Machine-learning estimates, not calculations

Within surrogate r²SCAN+rVV10, a film of tetragonal NbTe₄(100) on monoclinic MoTe₂(001) is found to have an ideal work of separation (W_sep) of 0.33 J/m^2. Within surrogate r²SCAN+rVV10, Pm-3m HoMg(110) on R-3m Y2C(0001) is found to have an ideal work of separation (W_sep) of 1.84 J/m^2. Within surrogate r²SCAN+rVV10, a film of rhombohedral Pd₂₀Te₇(112̄0) on tetragonal MnIr(110) is found to have an ideal work of separation (W_sep) of 3.4 J/m^2. P63/mmc V2AlC(10-10) on P4/mmm PdHg(110) was studied in surrogate r²SCAN+rVV10, where its ideal work of separation (W_sep) equals 1.66 J/m^2. Pm-3m BaNbO3(110) on P-6m2 NbN(10-10) was studied in surrogate r²SCAN+rVV10, where its ideal work of separation (W_sep) equals 1.17 J/m^2. a film of orthorhombic YSi(001) on orthorhombic SrHfO₃(010) was studied in surrogate r²SCAN+rVV10 (remark: this method failed a lab check: work of separation), where its ideal work of separation (W_sep) equals 1.63 J/m^2. Within surrogate r²SCAN+rVV10, Fm-3m Co2FeAl(111) on P63/mmc Ti2AlN(0001) is found to have an ideal work of separation (W_sep) of 4.96 J/m^2. a film of rhombohedral Ba₃As₂O₈(011̄2) on orthorhombic BaSiN₂(010) was studied in surrogate r²SCAN+rVV10, where its ideal work of separation (W_sep) equals 0.79 J/m^2. Within surrogate r²SCAN+rVV10, a Tl(0001) coating on Li₂O(110) (remark: this method failed a lab check: a work of adhesion's change between two substrates) is found to have a separation work of 0.53 J/m^2. Within surrogate r²SCAN+rVV10, a film of monoclinic CuAl(101̄) on tetragonal CaWO₄(101) (remark: this method failed a lab check: work of separation) is found to have an ideal work of separation (W_sep) of 0.91 J/m^2. a film of tetragonal Sn(110) on cubic ScPd₃(100) was studied in surrogate r²SCAN+rVV10, where its ideal work of separation (W_sep) equals 2.92 J/m^2. Within surrogate r²SCAN+rVV10, a film of orthorhombic Ru₅Si₃(110) on cubic AlAs(110) (remark: this method failed a lab check: work of separation) is found to have an ideal work of separation (W_sep) of 2.79 J/m^2. Within surrogate r²SCAN+rVV10, a film of hexagonal NbN(101̄1) on orthorhombic W₂C(101) is found to have an ideal work of separation (W_sep) of 4.15 J/m^2. Within surrogate r²SCAN+rVV10, a film of cubic BaF₂(110) on cubic CaSe(100) is found to have an ideal work of separation (W_sep) of 0.66 J/m^2. Cmcm HfGe2(010) on P4/mmm FePt(100) was studied in surrogate r²SCAN+rVV10, where its ideal work of separation (W_sep) equals 3.99 J/m^2. Within surrogate r²SCAN+rVV10, a Nb(110) coating on W-ended W₂B(001) (remark: this method has passed no lab check, and failed one on pairs that react) is found to have a separation work of 5.7 J/m^2. a film of monoclinic AlGa₃N₄(010) [wurtzite (11-20)] on monoclinic NdNbO₄(010) was studied in surrogate r²SCAN+rVV10, where its ideal work of separation (W_sep) equals 2.01 J/m^2. a film of hexagonal CaIn₂P₂(0001) on rhombohedral NaLuS₂(0001) was studied in surrogate r²SCAN+rVV10, where its ideal work of separation (W_sep) equals 0.47 J/m^2. a film of cubic ScN(100) on tetragonal Ba₃SiO₅(001) was studied in surrogate r²SCAN+rVV10, where its ideal work of separation (W_sep) equals 0.82 J/m^2. a film of monoclinic YTaO₄(010) on triclinic Mg₂V₂O₇(001) was studied in surrogate r²SCAN+rVV10, where its ideal work of separation (W_sep) equals 1.85 J/m^2. a film of monoclinic ScTaO₄(111̄) on cubic NaF(100) was studied in surrogate r²SCAN+rVV10, where its ideal work of separation (W_sep) equals 0.48 J/m^2. Within surrogate r²SCAN+rVV10, R-3m Ti8C5(0001) on Fm-3m Tl2PtCl6(111) (remark: this method failed a lab check: work of separation) is found to have an ideal work of separation (W_sep) of 2.95 J/m^2. a film of tetragonal IrO₂(110) on tetragonal K₂UO₄(001) was studied in surrogate r²SCAN+rVV10 (remark: this method failed a lab check: work of separation), where its ideal work of separation (W_sep) equals 0.83 J/m^2. Within surrogate r²SCAN+rVV10, a film of tetragonal Ca₂ZnN₂(001) on rhombohedral TlBiS₂(011̄2) is found to have an ideal work of separation (W_sep) of 0.51 J/m^2.